Estimates, from a fitted model

# ML-estimated band gap energy [eV]; ML-estimated formation enthalpy [eV/atom]; ML-estimated room-temperature thermal conductivity [W m⁻¹ K⁻¹]; ML-estimated highest Γ-point phonon frequency [cm^-1]
CsDyCuSe₃ | 1.53, -1.5, 0.9, 211
Sm2Tl4S5 | 1.76, -1.3, 0.9, 259
CsLu₀.₂₅Cr₀.₇₅S₂ | 1.58, -1.4, 0.9, 405
YbS0.75Te0.25 | 1.26, -2.2, 2.1, 226
CsCu2BO3Cl2 | 2.92, -1.6, 1.9, 1304
SbErCuS3 | 1.51, -1.1, 0.9, 322
In₃AgI₉Br | 2.46, -0.58, 0.35, 204
Ag₂SiTe₃ | 0.88, -0.13, 0.41, 382